Surrogate-model predictions

Crystal & Space group & System & Functional & Result \\
\hline
SiC & P63mc & vacancy-mediated molybdenum diffusion, 4H, on C's site, paired with a vacancy of C, charge +3 & ML-predicted r2SCAN & diffusion barrier 4.8 eV \\
ZrO2 & P42/nmc & interstitial Si atoms with charge +2, tetragonal & ML-predicted HSE06 & migration barrier 1.81 eV \\
ZnTe & F-43m & +2 state of W_Zn with a neighbouring V_Zn, zinc-blende & ML-r2SCAN & activation energy for migration 1.87 eV \\